Estimates only: a machine-learned model predicted what each named method would give, and no value below is a calculation or measurement. Some random noise has been added.

With ML-HSE06, the E_bind (energy released on pairing) for neutral pair from neutral constituents for a defect pair of a substitutional chlorine atom and zirconium in an interstitial position in silicon is about 2.5 eV.
In the ML-HSE06 description of a substitutional C atom paired with a substitutional C atom in diamond-cubic germanium (No. 227), the E_bind (energy cost of separating the pair) for neutral defects is -0.6 eV.
The ML-HSE06 result for the binding energy (positive if they attract) (between neutral defects) of the Ti(i)-Ag(i) complex in Ge is 0.67 eV.
The ML-HSE06 prediction for the binding energy of the complex (neutral pair from neutral constituents, positive means attraction) of a defect pair of Sr at a substitutional site and Sb at a substitutional site in diamond-cubic germanium (No. 227) is about 1.3 eV.
The predicted complex binding energy (positive = bound) for neutral defects for Co on Ge's site next to Mn on Ge's site in diamond-cubic Ge (Fd-3m), using ML-HSE06, is 1.08 eV.
